Estimates for ideal, clean interfaces

When rhombohedral KHoS₂ (10-14) grown on cubic CsAu (110) is calculated with ML-estimated r2SCAN+rVV10, the work of separation is 0.53 J/m².

We ran ML-estimated r2SCAN+rVV10 on monoclinic Pt₃Si (11-1) grown on α-BiTaO₄ (010) (remark: this method failed a lab check: work of separation) and found that its work of separation is 1.14 J/m².

We ran ML-estimated r2SCAN+rVV10 on tetragonal Ti₃Ge (110) grown on tetragonal Ta₂B (211) and found that its work of separation is 4.1 J/m².

We ran ML-estimated r2SCAN+rVV10 on hexagonal WSe₂ (0001) grown on rhombohedral AgScO₂ (0001) and found that its work of separation is 0.9 J/m².

When L12 ThRh₃ (100) grown on tetragonal PbF₄ (001) is calculated with ML-estimated r2SCAN+rVV10 (remark: this method failed a lab check: work of separation), the work of separation is 7.02 J/m².

When hexagonal Co (0001) grown on hexagonal TaB₂ (10-11) is calculated with ML-estimated r2SCAN+rVV10, the work of separation is 4.25 J/m².

When Pnma LaAsTe(001) on P63mc ZnS(10-10) is calculated with ML-estimated r2SCAN+rVV10, the work of separation is 0.73 J/m².

We ran ML-estimated r2SCAN+rVV10 on orthorhombic YGe₃ (001) grown on cubic Li₂Te (111) (remark: this method failed a lab check: work of separation) and found that its work of separation is 0.6 J/m².

We ran ML-estimated r2SCAN+rVV10 on NaCl-type ThGe (100) grown on cubic LaMg₂ (100) and found that its work of separation is 1.71 J/m².

When Fm-3m Co(100) on R-3 BaSnF6(11-20) is calculated with ML-estimated r2SCAN+rVV10 (remark: this method failed a lab check: work of separation), the work of separation is 0.33 J/m².

When C15 MgCu₂ (110) grown on cubic CsBr (110) is calculated with ML-estimated r2SCAN+rVV10 (remark: this method failed a lab check: work of separation), the work of separation is 0.51 J/m².

We ran ML-estimated r2SCAN+rVV10 on Al(001) on AlF3(01−12) (rhombohedral trifluoride structure) (remark: this method failed a lab check: a work of adhesion's change between two substrates) and found that its work of separation is 0.36 J/m².

We ran ML-estimated r2SCAN+rVV10 on cubic SrTiO₃ (100) grown on trigonal AgScSe₂ (10-14) and found that its work of separation is 0.98 J/m².

When hexagonal ZrNi₃ (0001) grown on tetragonal SnO (001) is calculated with ML-estimated r2SCAN+rVV10 (remark: this method failed a lab check: work of separation), the work of separation is 1.72 J/m².

We ran ML-estimated r2SCAN+rVV10 on I4/mmm La2BiO2(103) on I4/mcm CsN3(112) (remark: this method failed a lab check: work of separation) and found that its work of separation is 0.75 J/m².

We ran ML-estimated r2SCAN+rVV10 on hexagonal TaB₂ (10-12) grown on cubic MgAu (110) and found that its work of separation is 2.48 J/m².

We ran ML-estimated r2SCAN+rVV10 on cubic SnTe (100) grown on cubic SiC₂N₄ (100) and found that its work of separation is 0.51 J/m².

When La (001)/rock salt-structured LiCl (001) is calculated with ML-estimated r2SCAN+rVV10 (remark: this method failed a lab check: a work of adhesion's change between two substrates), the work of separation is 0.34 J/m².

When monoclinic Nb₂Se (001) grown on hexagonal PdTe (10-10) is calculated with ML-estimated r2SCAN+rVV10, the work of separation is 0.88 J/m².

When fcc Ag (100) grown on orthorhombic CoAsS (010) is calculated with ML-estimated r2SCAN+rVV10 (remark: this method failed a lab check: work of separation), the work of separation is 1.29 J/m².

We ran ML-estimated r2SCAN+rVV10 on cubic Co₂MnSi (110) grown on cubic TaN (100) and found that its work of separation is 3.02 J/m².

When tetragonal TaAs (101) grown on trigonal Zr₅Te₆ (10-11) is calculated with ML-estimated r2SCAN+rVV10, the work of separation is 1.49 J/m².

When tetragonal WSi₂ (101) grown on hexagonal Hf (0001) is calculated with ML-estimated r2SCAN+rVV10, the work of separation is 4.48 J/m².

We ran ML-estimated r2SCAN+rVV10 on hexagonal Ho (0001) grown on L12 VRh₃ (100) and found that its work of separation is 4.49 J/m².

When rhombohedral SrSn₂As₂ (0001) grown on pyrochlore Bi₂Ru₂O₇ (111) is calculated with ML-estimated r2SCAN+rVV10, the work of separation is 1.01 J/m².

When cubic Na₂S (110) grown on orthorhombic Ca₃SiO (001) is calculated with ML-estimated r2SCAN+rVV10, the work of separation is 0.76 J/m².

We ran ML-estimated r2SCAN+rVV10 on cubic Ag₂O (110) grown on rhombohedral FeBO₃ (10-11) and found that its work of separation is 1.3 J/m².

When Sn(100) on RuO2(101) (rutile structure) is calculated with ML-estimated r2SCAN+rVV10 (remark: this method has passed no lab check, and failed one on pairs that react), the work of separation is 1.47 J/m².

We ran ML-estimated r2SCAN+rVV10 on P4/mbm KAlF4(001) on P-3m1 Cs2PtC2(11-20) and found that its work of separation is 0.46 J/m².

When rhombohedral NaYS₂ (0001) grown on orthorhombic La₃TaO₇ (110) is calculated with ML-estimated r2SCAN+rVV10, the work of separation is 1.85 J/m².

We ran ML-estimated r2SCAN+rVV10 on Cmcm Pd3S(001) on Pm-3m Sc3InN(100) and found that its work of separation is 3.36 J/m².

We ran ML-estimated r2SCAN+rVV10 on Fd-3m LuIr2(110) on I41/a BaMoO4(112) (remark: this method failed a lab check: work of separation) and found that its work of separation is 1.3 J/m².